A fitted model's guesses for possibly hypothetical materials:

Calculations on La on Ba's site in Ba2GeSb4S10 (space group P42/mbc) (in the growth that favours it most) with ML-r²SCAN+rVV10 with HSE06 band edges (remark: further charges may be stable) yield a formation energy ΔE_f with the Fermi level at the center of the bandgap of 0.29 eV.

With ML-r²SCAN+rVV10 with HSE06 band edges, we obtain for v_S in FeCd₂PS₂ (space group Cmc2₁) (at the allowed chemical potentials that minimize its formation energy) (remark: further charges may be stable) a formation energy ΔE_f with the Fermi level at the center of the bandgap of 1.67 eV.

Calculations on C on O's site in Sr3GeO5 (space group P4/ncc) (in the growth that favours it most) with ML-r²SCAN with HSE06 band edges (remark: further charges may be stable) yield a formation energy ΔE_f with the Fermi level at the center of the bandgap of 4.12 eV.

With ML-r²SCAN with HSE06 band edges, we obtain for Sn_Nb in Sr₆SnNb₄O₁₈ (space group R3̄m) (at the allowed chemical potentials that minimize its formation energy) (remark: further charges may be stable) a formation energy ΔE_f with the Fermi level at the center of the bandgap of -0.69 eV.

With ML-r²SCAN with HSE06 band edges, we obtain for Co on Sr's site in SrCoO2Br (space group Cmcm) (in the growth that favours it most) (remark: further charges may be stable) a formation energy ΔE_f with the Fermi level at the center of the bandgap of 1.72 eV.

With ML-r²SCAN with HSE06 band edges, we obtain for P_S in RhSbS₃ (space group Pnma) (at the allowed chemical potentials that minimize its formation energy) (remark: further charges may be stable) a formation energy ΔE_f with the Fermi level at the center of the bandgap of 0.88 eV.

With ML-r²SCAN with HSE06 band edges, we obtain for Ga_Si in CsSi (space group P4̄3n) (at the allowed chemical potentials that minimize its formation energy) (remark: further charges may be stable) a formation energy ΔE_f with the Fermi level at the center of the bandgap of 0.59 eV.

With ML-r²SCAN+rVV10 with HSE06 band edges, we obtain for Sb_S in CuAsS₃ (space group R3̄) (at the allowed chemical potentials that minimize its formation energy) (remark: further charges may be stable) a formation energy ΔE_f with the Fermi level at the center of the bandgap of 2.24 eV.